Estimates, from a fitted model

# ML-estimated heat of formation [eV/atom]; ML-estimated highest optical phonon frequency [cm⁻¹]; ML-estimated Knoop hardness [HV]; ML-estimated bulk modulus B [GPa]
dilithium disulfide = -1.14 518 144 31.8
MgHg$_2$Cl$_2$I$_4$ = -0.80 347 60 15.0
FeAg$_2$SnSe$_4$ = -0.31 237 157 48.0
Fe$_2$ScSbO$_6$ = -2.20 717 898 177
Y$_2$Sn$_2$S$_7$ = -1.36 361 326 62
Nb$_{0.29}$Mo$_{0.71}$B$_2$ = -0.50 865 2227 281
Rb$_2$B$_2$ClF$_{11}$ = -2.60 1097 122 12.7
CdH$_2$Br$_2$O = -1.04 1909 72 21.7